Surrogate-model predictions

monoclinic HfO2, Na on the Hf sublattice with substitutional F on the O site as its nearest neighbour by ML-predicted HSE06 -> charge-neutral pair binding energy 5.63 eV
4H-SiC, As_Si-Cd_C pair by estimated HSE06 -> binding energy associated with As_Si(+1) + Cd_C(-1) → As_Si–Cd_C(0) 1.2 eV